A fitted model's guesses (not calculations):

Ge0.15625Si0.84375/Ge0.875Si0.125 heterostructure on Ge(001)
functional: ML-HSE06+SOC
remark: this method failed a lab check
conduction band offset ΔEc (positive if lower in the first layer): 0.7 eV

intermetallic Pd4IrHg3(110) slab in Pbcn, No. 60
functional: ML-r²SCAN
surface formation energy: 1.0 J m⁻²

a-(SiO2)0.57(TiO2)0.34(MgO)0.09
functional: ML-r²SCAN
remark: a learned potential made the glass
energy of formation: -3.0 eV/atom

Fr2Pd3Se4 in Fmmm, Mg on Fr's site
functional: ML-HSE
remark: further charges may be stable
transition level ε(-1/0) measured from the VBM: 1.5 eV

Cs2CuSbSe4S4 in P212121, No. 19
functional: ML-r2SCAN+rVV10
direction-averaged phonon thermal conductivity of the isotopically pure crystal at 300 K from the Boltzmann transport equation with r2SCAN: 0.4 W/mK

Sr5Si3 in contact with c-BN(110)
functional: ML-r2SCAN with HSE06 band edges
remark: this method failed a lab check
n-type barrier height: 1.9 eV

TaV4S8 in Cm, (100) surface
functional: ML-GGA-PBEsol
surface formation energy: 0.6 J m⁻²

Ta(110)/1L-ZrSe2 junction
functional: ML-r2SCAN+rVV10
Wad (unrelaxed): 2.3 J m⁻²

a-Ge4Sb25Te66Se5 (at.%)
functional: ML-r2SCAN+rVV10
remark: a learned potential made the glass
Young's modulus: 21 GPa

MnNbO3 (manganese niobium oxide) in P-1, No. 2
functional: ML-HSE
electronic part of the relative permittivity (εel): 5.9

Hf2Sc15N12 (hafnium scandium nitride) in R3m, No. 160, neutral nitrogen vacancy, N-rich
functional: ML-r²SCAN
defect formation enthalpy ΔHf: 4.5 eV

Sr2Cu(VO4)2(001) slab in C2/m, No. 12
functional: ML-r²SCAN
ionization potential: 5.8 eV

fcc Pt(100) contact on orthorhombic BaTiO3(010)
functional: ML-r2SCAN+rVV10 with HSE06 band edges
remark: this method failed a lab check
n-type barrier height: 0.6 eV

Pr2TaCoAg2As5(010) slab in Cm, No. 8
functional: an ML model of the study of adsorption in HSE06 (starting from r2SCAN's structures)
DFT-HSE06 adsorption energy of atomic hydrogen: -0.5 eV

C2O3(SO4) in Pmn21, No. 31
functional: ML-r2SCAN and r2SCAN+rVV10
low-frequency dielectric constant: 3.7

Pu2Co3Si (plutonium cobalt silicide) in P63/mmc, No. 194
functional: ML-r2SCAN, quasi-harmonic to first order
r²SCAN orientation-averaged coefficient of linear thermal expansion at 300 K: 13 ppm/°C